Learned estimates of DFT results (not calculations):

Formula & Symmetry & System & Functional & Remark & Result \\
\hline
R-3m CdCl2(0001) on I-42m Zr3GeO8(001) & - & - & ML-r2SCAN+rVV10 & this method failed a lab check & work of interfacial separation 0.28 J m⁻² \\
BiNi$_{2}$AlO$_{6}$ & P2$_{1}$/c & - & ML-r2SCAN+U & - & bulk modulus 185 GPa \\
Y$_{2}$CuGa$_{4}$O$_{10}$ & P2$_{1}$/c & at 300 K & ML-r2SCAN & - & lattice thermal conductivity without isotope scattering 5.2 W m-1 K-1 \\
aluminium phosphate & I$\bar{4}$ & (100) surface plane, from the bulk band edges & ML-r2SCAN & - & E$_{vac}$ − E$_{VBM}$ 10.36 eV \\
Sc$_{3}$Pt deposited on a-HfO$_{2}$ & - & - & ML-r2SCAN & a learned potential made the glass & unrelaxed work of separation 3.81 J m⁻² \\
thortveitite-type Y$_{2}$Si$_{2}$O$_{7}$(110) covered by Co(0001) & - & - & ML-r2SCAN+rVV10 with HSE06 band edges & - & barrier height Φ$_{Bn}$ 2.48 eV \\
C$_{11}$H$_{12}$N$_{2}$OS & P$\bar{1}$ & - & ML-r2SCAN+rVV10 & - & electron effective mass 5.3 m_0 \\
K$_{2}$TcBrCl$_{5}$ & I4mm & - & ML-r2SCAN+rVV10 & - & electron effective mass 2.45 m_0 \\